These calculated values have been blurred a little, so none is exact

| formula | space group | system | method | remark | result |
|---|---|---|---|---|---|
| wurtzite AlN | P63mc | complex of a single N vacancy and Be at a site normally held by Al at nearest-neighbour separation | approximate HSE06 | - | 0/-1 charge-state transition energy above the VBM 4.39 eV |
| α-quartz SiO2 | - | complex of a S atom occupying an O site and a H atom at an interstitial site | approximate HSE06 | - | +1/-1 level relative to the VBM 5 eV |
| monoclinic HfO2 | P21/c | Sc on the Hf sublattice in the first coordination shell of Cu at an interstitial site | approximate HSE06 | - | location of ε(+2/+1) above the valence band edge 0.42 eV |
| cubic In2O3 | - | N_O-Zn_In pair | approximate HSE06 | - | (+1/-1) level measured from the valence band maximum 2.01 eV |
| diamond | - | As_C-Ge_C pair | approximate HSE06 | As_C–Ge_C(-1) has rearranged away from the named sites; the host may rearrange around As_C–Ge_C(-1) | +1/-1 thermodynamic level (from VBM) 4.31 eV |
| monoclinic ZrO2 | P21/c | Y_Zr substitutional defect and substitutional Y on the Zr site on neighbouring sites | approximate HSE06 | the host may rearrange around Y_Zr–Y_Zr(+1) | thermodynamic charge transition level (+1/0) from the valence band 0.75 eV |
| A-type La2O3 | - | substitutional Al on the La site as a nearest neighbour of Hf occupying one La site | approximate HSE06 | - | ε(+1/-1) referenced to the valence band edge 4.86 eV |
| α-Al2O3 | - | nearest-neighbor pair of an O vacancy and a Hf_Al substitution | approximate HSE06 | - | +2/+1 charge-state transition energy above the VBM 3.7 eV |
| silicon | - | complex of a C_Si substitution and phosphorus in place of one silicon atom | approximate HSE06 | - | ε(0/-1) − E_V 1.5 eV |
| zinc-blende SiGe | - | Sb on Si's site next to a vacancy of Ge, an ordered alloy | approximate HSE06 | Sb_Si–v_Ge(-1) can rearrange into a lower defect; Sb_Si–v_Ge(-2) can rearrange into a lower defect; Sb_Si–v_Ge can rearrange into a lower defect | (-1/-2) level measured from the valence band maximum 1.11 eV |
| HfZrO4 | Pc | Sc on Hf's site next to W on Hf's site, an ordered alloy | approximate HSE06 | - | transition level above valence band (+2/+1) 0.69 eV |